Values estimated by a neural network:

* trigonal CaPa2S6 in No. 162, (0001) surface, from the bulk band edges: ML-HSE06 ionization potential 7.26 eV
* trigonal ordered ZnTe0.8S0.2 in No. 156, (10-11) surface, from the bulk band edges: ML-HSE06 ionization potential 5.47 eV
* rhombohedral RuSb2Zr2 in No. 160, (10-14) surface, from the bulk band edges: ML-HSE06 ionization potential 4.14 eV
* monoclinic O9P4 in No. 12, (001) surface, from the bulk band edges: ML-r2SCAN ionization potential 7.90 eV
* ScMgInTe3 in Cmcm, (010) surface, from the bulk band edges: ML-r2SCAN+rVV10 ionization potential 4.47 eV
* rhombohedral O8Se7TeZr8 in No. 146, (0001) surface, from the bulk band edges: ML-HSE06 ionization potential 6.40 eV
* Mg2Cd3S5 in I-4m2, (100) surface, from the bulk band edges: ML-HSE06 ionization potential 6.84 eV
* MoSe4 in C2/c, (010) surface, from the bulk band edges: ML-HSE06 ionization potential 5.17 eV